Learned estimates of DFT results for possibly hypothetical materials (not first-principles results).

Q: What does ML-r2SCAN+U+rVV10 give for monoclinic CuMnO4 (copper manganese oxide) (P2/m, no. 10)?
A: The effective mass (holes) is 2.29 m_0.

Q: What does ML-r²SCAN give for the (1 0 0) surface plane of cubic Sr7Ba25O32 (strontium barium oxide) (Pm-3m, no. 221)?
A: The surface energy is 0.40 J/m².

Task: estimate the ML-r2SCAN+U result for monoclinic BaGa2F8 (barium gallium fluoride) (C2/m, no. 12).
Answer: conduction-band effective mass 0.54 m_0

Task: estimate the ML-HSE result for MgIBr (P3m1).
Answer: predicted electronic band gap 4.53 eV